Surrogate-model predictions

alpha-Al2O3 (R-3c), Be on Al's site next to Y on Al's site / estimated hybrid DFT (HSE06) / binding energy (positive if they attract) (Be_Al(+1) + Y_Al(+1) → Be_Al–Y_Al(+2)) 0.62 eV
4H-carborundum, interstitial Ti diffusion, charge state +3 / ML-predicted DFT (r2SCAN) / migration barrier 2.6 eV
hafnium dioxide (HfO2) (Pca21), I replacing O neighboring Nb replacing Hf (I(O)–Nb(Hf)) / estimated hybrid DFT (HSE06) / binding energy (positive if they attract) (I_O(-1) + Nb_Hf(-1) → I_O–Nb_Hf(-2)) 1 eV